Surrogate-model predictions

Task: estimate the ML-r2SCAN+rVV10 result for a film of CuS$_2$(110) on Nb(110).
Answer: work of separation 4.06 J/m²

Q: What does ML-r2SCAN+rVV10 give for a film of Ta$_2$C(0001) on MgB$_2$(10-11)?
A: The work of separation is 4.29 J/m².

Q: What does ML-r2SCAN+rVV10 give for a film of HoS(100) on Fe(110)?
A: The work of separation is 2 J/m².

Task: estimate the ML-r2SCAN+rVV10 result for a film of Ba$_2$BiSbO$_6$(11-20) on SiO$_2$(100) [P4$_1$2$_1$2].
Answer: work of separation 2.65 J/m²

Q: What does ML-r2SCAN+rVV10 give for a film of NiSi(011) on Pd$_2$Si(10-10)?
A: The work of separation is 2.94 J/m².

Task: estimate the ML-r2SCAN+rVV10 result for Pm-3m YZn(110) on P63/mmc MoSe2(0001) (remark: this method failed a lab check: work of separation).
Answer: work of separation 1.1 J/m²

Q: What does ML-r2SCAN+rVV10 give for P-3m1 PdTe2(0001) on P4/mmm TiAlN2(001) [rock salt (100)]?
A: The work of separation is 1.51 J/m².

Task: estimate the ML-r2SCAN+rVV10 result for I-42d CaGeN2(110) on C2/c GdNbO4(010).
Answer: work of separation 1.29 J/m²

Task: estimate the ML-r2SCAN+rVV10 result for a film of Na(110) on Ba$_2$PdF$_6$(100) (remark: this method failed a lab check: work of separation).
Answer: work of separation 1.02 J/m²

Task: estimate the ML-r2SCAN+rVV10 result for a film of Ge$_2$Sb$_2$Te$_5$(0001) on GaSb(111)A.
Answer: work of separation 0.45 J/m²

Task: estimate the ML-r2SCAN+rVV10 result for a film of TbHg(110) on LaGa$_2$(10-12).
Answer: work of separation 1.95 J/m²

Q: What does ML-r2SCAN+rVV10 give for a film of SrMg(100) on TiAl$_3$(001)?
A: The work of separation is 2.03 J/m².

Task: estimate the ML-r2SCAN+rVV10 result for a film of ScPd$_3$(111) on Al(100).
Answer: work of separation 3.49 J/m²

Task: estimate the ML-r2SCAN+rVV10 result for the interface between Fe(110) and WC-terminated W$_2$C(110) (remark: this method has passed no lab check, and failed one on pairs that react).
Answer: work of separation 4.43 J/m²

Task: estimate the ML-r2SCAN+rVV10 result for a film of HfRu(100) on LaZn(110).
Answer: work of separation 3.88 J/m²

Q: What does ML-r2SCAN+rVV10 give for P-3m1 CaMg2As2(0001) on Pnma BiCuS2(001)?
A: The work of separation is 0.8 J/m².

Task: estimate the ML-r2SCAN+rVV10 result for P-31m Li2ZrF6(10-11) on P63mc AlN(10-10).
Answer: work of separation 1.08 J/m²

Q: What does ML-r2SCAN+rVV10 give for Pa-3 PtP2(100) on P-43m Cu3VSe4(100)?
A: The work of separation is 0.97 J/m².

Task: estimate the ML-r2SCAN+rVV10 result for a film of ZrMo$_2$(100) on IrO$_2$(100).
Answer: work of separation 6.12 J/m²

Q: What does ML-r2SCAN+rVV10 give for a film of NbB(111) on Cr$_3$C$_2$(001)?
A: The work of separation is 4.85 J/m².

Task: estimate the ML-r2SCAN+rVV10 result for Pm-3m NiAl(111) on Fm-3m AcH2(111).
Answer: work of separation 2.88 J/m²

Q: What does ML-r2SCAN+rVV10 give for a film of Zr$_3$AlN(001) on Ba$_2$Nb$_5$O$_9$(001)?
A: The work of separation is 2.29 J/m².

Q: What does ML-r2SCAN+rVV10 give for a film of Ni$_3$P(110) on HoTl(110)?
A: The work of separation is 2.7 J/m².

Q: What does ML-r2SCAN+rVV10 give for a film of AlTaO$_4$(010) on YNiBi(110)?
A: The work of separation is 1.06 J/m².